Learned estimates of DFT results for materials that may not exist (not first-principles results):

Calculations on Zn0.8125Mg0.1875Te/In0.1875Al0.8125As on AlAs0.4375Sb0.5625(001) with ML-HSE06+SOC (remark: this method failed a lab check) yield a CBO (second layer − the first layer) of -0.57 eV.
Calculations on the InAsP (P fraction 0.0625)/InAlSb (In fraction 0.875) heterojunction (substrate: GaSb(001)) with ML-HSE06+SOC (remark: this method failed a lab check) yield a CBO (second layer − the first layer) of 0.88 eV.
With ML-HSE06+SOC, we obtain for In0.5625Al0.4375Sb/In0.1875Al0.8125Sb on In0.875Al0.125As(001) (remark: this method failed a lab check) a CBO (second layer − the first layer) of 0.08 eV.
Calculations on the In$_{0.9375}$Ga$_{0.0625}$As$_{0.375}$P$_{0.625}$/In$_{0.125}$Ga$_{0.875}$As$_{0.125}$Sb$_{0.875}$ heterojunction (substrate: GaP(001)) with ML-HSE06+SOC (remark: this method failed a lab check) yield a CBO (second layer − the first layer) of 0.20 eV.
With ML-HSE06+SOC, we obtain for the In$_{0.1875}$Al$_{0.25}$Ga$_{0.5625}$As/AlPSb (Sb fraction 0.375) heterojunction (substrate: GaAs(001)) (remark: this method failed a lab check) a CBO (second layer − the first layer) of -0.11 eV.
With ML-HSE06+SOC, we obtain for the ZnSSe (Se fraction 0.125)/AlAsSb (Sb fraction 0.5625) heterojunction (substrate: In$_{0.75}$Al$_{0.25}$As(001)) (remark: this method failed a lab check) a CBO (second layer − the first layer) of 0.63 eV.
Calculations on GaAs0.375Sb0.625/AlAs on InP(001) with ML-HSE06+SOC (remark: this method failed a lab check) yield a CBO (second layer − the first layer) of 0.02 eV.
Calculations on In0.0625Al0.0625Ga0.875N/GaN on AlN(10−10) with ML-HSE06+SOC (remark: this method failed a lab check) yield a CBO (second layer − the first layer) of 0.13 eV.
Calculations on the InP/Al$_{0.125}$Ga$_{0.875}$As$_{0.0625}$Sb$_{0.9375}$ heterojunction (substrate: AlAs$_{0.55}$Sb$_{0.45}$(110)) with ML-HSE06+SOC (remark: this method failed a lab check) yield a CBO (second layer − the first layer) of 0.44 eV.
With ML-HSE06+SOC, we obtain for the In$_{0.25}$Ga$_{0.75}$As$_{0.1875}$Sb$_{0.8125}$/AlAs heterojunction (substrate: GaAs$_{0.375}$Sb$_{0.625}$(001)) (remark: this method failed a lab check) a CBO (second layer − the first layer) of 0.03 eV.
Calculations on the InP/InAlAs (In fraction 0.3125) heterojunction (substrate: InAs(001)) with ML-HSE06+SOC (remark: this method failed a lab check) yield a CBO (second layer − the first layer) of 0.42 eV.
With ML-HSE06+SOC, we obtain for the InAsSb (Sb fraction 0.25)/AlP heterojunction (substrate: GaAs(001)) (remark: this method failed a lab check) a CBO (second layer − the first layer) of 0.28 eV.
With ML-HSE06+SOC, we obtain for the HgZnS (Hg fraction 0.6875)/Hg$_{0.5}$Mg$_{0.5}$Se$_{0.125}$Te$_{0.875}$ heterojunction (substrate: CdTe(001)) (remark: this method failed a lab check) a CBO (second layer − the first layer) of 1.00 eV.
With ML-HSE06+SOC, we obtain for the AlGaN (Al fraction 0.1875)/InAlN (In fraction 0.1875) heterojunction (substrate: Mg$_{0.25}$Zn$_{0.75}$O(10$\bar{1}$0)) (remark: this method failed a lab check) a CBO (second layer − the first layer) of 0.11 eV.
With ML-HSE06+SOC, we obtain for GaAs0.25P0.75/Al0.5Ga0.5P on AlAs0.625P0.375(001) (remark: this method failed a lab check) a CBO (second layer − the first layer) of -0.29 eV.
Calculations on the In$_{0.0625}$Al$_{0.5625}$Ga$_{0.375}$As$_{0.9375}$P$_{0.0625}$/AlGaSb (Al fraction 0.9375) heterojunction (substrate: InAs$_{0.5}$P$_{0.5}$(001)) with ML-HSE06+SOC (remark: this method failed a lab check) yield a CBO (second layer − the first layer) of 0.43 eV.